formula; space group; system; functional; remark; result
CuHgInTe3; C2221; Sb dopant on a Te site; an ML model of the study of a defect (r2SCAN+rVV10, against HSE06's band edges); further charges may be stable; formation energy of the defect with the Fermi level at mid-gap, under growth conditions that favour it 0.60 eV
GeSiO4; P3121; Cl dopant on an O site, at the allowed chemical potentials that minimize its formation energy; ML-r2SCAN with HSE06 band edges; further charges may be stable; formation energy ΔE_f with the Fermi level at the center of the bandgap 1.53 eV
Al2Mo3O12; Pbcn; interstitial H; an ML model of the study of a defect (r2SCAN, against HSE06's band edges); further charges may be stable; formation energy of the defect with the Fermi level at mid-gap, under growth conditions that favour it 0.48 eV
Mg6SeS5; C2/m; Mg interstitial, at the allowed chemical potentials that minimize its formation energy; ML-r2SCAN with HSE06 band edges; further charges may be stable; formation energy ΔE_f with the Fermi level at the center of the bandgap 1.73 eV
Sr2Rh3O8; C2/m; Y dopant on a Rh site, at the allowed chemical potentials that minimize its formation energy; ML-r2SCAN with HSE06 band edges; further charges may be stable; formation energy ΔE_f with the Fermi level at the center of the bandgap 1.83 eV
YPO4; I41/amd; Mg on Y's site, in the growth that favours it most; ML-r2SCAN with HSE06 band edges; further charges may be stable; formation energy ΔE_f with the Fermi level at the center of the bandgap -0.41 eV
MgCd2S3; Imm2; Ho dopant on a Cd site, at the allowed chemical potentials that minimize its formation energy; ML-r2SCAN with HSE06 band edges; further charges may be stable; formation energy ΔE_f with the Fermi level at the center of the bandgap 0.41 eV
BaTi5O11; P21/c; vanadium dopant on a Ti site; an ML model of the study of a defect (r2SCAN, against HSE06's band edges); further charges may be stable; formation energy of the defect with the Fermi level at mid-gap, under growth conditions that favour it -0.23 eV